Compound & Symmetry & Functional & Remark & Result \\
\hline
IrPt$_{3}$Zn$_{12}$ & P4/mmm & ML-r²SCAN & - & estimated band gap 0.00 eV \\
Si$_{23}$Te$_{53}$Se$_{24}$ glass & - & ML-r2SCAN+rVV10 & a learned potential made the glass & formation energy -0.09 eV/atom \\